crystal, theory, remark, density [g/cm³]
a-FeWP (atomic ratio Fe:W:P = 80:4:16), ML-DFT (r2SCAN), a learned potential made the glass, 7.9
a-CoNb (atomic ratio Co:Nb = 58:42), ML-DFT (r2SCAN), a learned potential made the glass, 8.8
amorphous Ge35Se48In17, ML-r2SCAN+rVV10, a learned potential made the glass, 5.2
amorphous W79Au16Ti5 oxide, ML-r2SCAN+rVV10, a learned potential made the glass, 5.9
non-crystalline In23.1Zn16.7Sn3O57.3, ML-r2SCAN+rVV10, a learned potential made the glass, 6.5
a-WSi (atomic ratio W:Si = 77:23), ML-DFT (r2SCAN), a learned potential made the glass, 16.0
non-crystalline Zn23.7Sn12.3Ga6.3O57.7, ML-r2SCAN+rVV10, a learned potential made the glass, 6.0
amorphous Sb oxynitride with 21% N, ML-r2SCAN+rVV10, a learned potential made the glass, 5.8
amorphous La46Nb42Ca12 oxide, ML-r2SCAN+rVV10, a learned potential made the glass, 5.3
non-crystalline Si20.8Zr15O49.4N14.8, ML-r2SCAN+rVV10, a learned potential made the glass, 3.8
non-crystalline Zn27Ge6.5W5.3In2O59.1, ML-r2SCAN+rVV10, a learned potential made the glass, 5.8
amorphous Ge48In18Se20Te14, ML-r2SCAN+rVV10, a learned potential made the glass, 5.5
non-crystalline MgSiTeSe (atomic ratio Mg:Si:Te:Se = 18:25:32:25), ML-r2SCAN+rVV10, a learned potential made the glass, 3.9
non-crystalline GeAsSeS (atomic ratio Ge:As:Se:S = 22:33:23:22), ML-r2SCAN+rVV10, a learned potential made the glass, 4.0
amorphous P71N29, ML-DFT (r2SCAN), a learned potential made the glass, 3.0
non-crystalline La26.8Ti3.8Zr3.8Hf3.4O62.2, ML-r2SCAN+rVV10, a learned potential made the glass, 6.3
amorphous Ni90Ga10, ML-DFT (r2SCAN), a learned potential made the glass, 8.9
amorphous Zr53Ni36N11, ML-DFT (r2SCAN), a learned potential made the glass, 7.2
non-crystalline Si29.6Al8.4La6.2O5.6N50.3, ML-r2SCAN+rVV10, a learned potential made the glass, 3.7
non-crystalline Y22.4P12.6O65, ML-r2SCAN+rVV10, a learned potential made the glass, 4.4
amorphous B82Ta18, ML-DFT (r2SCAN), a learned potential made the glass, 8.5
a-NbZrCu (atomic ratio Nb:Zr:Cu = 63:31:6), ML-DFT (r2SCAN), a learned potential made the glass, 7.6
non-crystalline Hf22Si8.8Ga3O66.2, ML-r2SCAN+rVV10, a learned potential made the glass, 7.2
non-crystalline WSb (atomic ratio W:Sb = 13:87), ML-r2SCAN+rVV10, a learned potential made the glass, 6.9
non-crystalline Si23.6Ge7.8B2.4O66.3, ML-r2SCAN+rVV10, a learned potential made the glass, 2.5
a-FeSiB (atomic ratio Fe:Si:B = 75:5:20), ML-DFT (r2SCAN), a learned potential made the glass, 7.2
amorphous P55W45 oxide, ML-r2SCAN+rVV10, a learned potential made the glass, 4.1
a-FeGaBP (atomic ratio Fe:Ga:B:P = 53:18:18:11), ML-DFT (r2SCAN), a learned potential made the glass, 6.9
non-crystalline Al19Si9.9Lu9.1O62, ML-r2SCAN+rVV10, a learned potential made the glass, 4.5
non-crystalline Si20.7Ca12.3B5.4O61.7, ML-r2SCAN+rVV10, a learned potential made the glass, 2.6
amorphous Ti68Pd32 oxide, ML-r2SCAN+rVV10, a learned potential made the glass, 4.6
"glassy Ni-P-B (27 at.% P and 14 at.% B, balance Ni)", ML-DFT (r2SCAN), a learned potential made the glass, 6.7